Machine-learning estimates, not calculations

At the estimated r²SCAN+rVV10 level, Au(001) on top of Si-terminated Mo3Si(110) (A15 structure) (remark: this method has passed no lab check, and failed one on pairs that react) shows a work of separation of 2.62 J/m².
At the estimated r²SCAN+rVV10 level, Fm-3m TaN(100)/Fm-3m KH(100) (remark: this method failed a lab check: work of separation) shows a work of separation of 0.75 J/m².
At the estimated r²SCAN+rVV10 level, Im-3m Li(110)/Immm Sr2PdO3(001) (remark: this method failed a lab check: work of separation) shows a work of separation of 1.16 J/m².
According to estimated r²SCAN+rVV10, Fd-3m YIr2(111) on P6/mmm FeSn(0001) has a work of separation of 4.01 J/m².
According to estimated r²SCAN+rVV10, R-3 MgPSe3(0001)/P63/mmc MoS2(0001) has a work of separation of 0.27 J/m².
According to estimated r²SCAN+rVV10, R-3c Ga2O3(0001)/Pnma ScAlO3(110) has a work of separation of 2.13 J/m².
At the estimated r²SCAN+rVV10 level, Pnma MoO3(100)/Fm-3m SrTe(100) shows a work of separation of 0.55 J/m².
At the estimated r²SCAN+rVV10 level, P6/mmm YSi2(10-10)/I4/mcm Zr2Ni(101) shows a work of separation of 3.53 J/m².
According to estimated r²SCAN+rVV10, P63/mmc Ta3AlC2(0001)/I222 Ag2BaSnS4(010) (remark: this method failed a lab check: work of separation) has a work of separation of 2.7 J/m².
According to estimated r²SCAN+rVV10, I-42d CuAlS2(110)/Pa-3 ZnSe2(110) has a work of separation of 0.78 J/m².
According to estimated r²SCAN+rVV10, P63/mmc Sr(10-11)/Pbam Ti9Se2(010) has a work of separation of 1.4 J/m².
According to estimated r²SCAN+rVV10, Pnma CuSbS2(001)/Pnma MoO3(100) has a work of separation of 0.4 J/m².
At the estimated r²SCAN+rVV10 level, La(111) on top of YF3(001) (β-YF3 structure) (remark: this method failed a lab check: a work of adhesion's change between two substrates) shows a work of separation of 1.1 J/m².
According to estimated r²SCAN+rVV10, I-42m Cu2CdSnTe4(001)/Fm-3m AgCl(100) has a work of separation of 0.46 J/m².
At the estimated r²SCAN+rVV10 level, Cmcm Fe3Al2Si4(021)/Fm-3m HfC(100) shows a work of separation of 2.68 J/m².
According to estimated r²SCAN+rVV10, Fm-3m Co2FeAl(100)/P4/mmm FePt(100) has a work of separation of 4.59 J/m².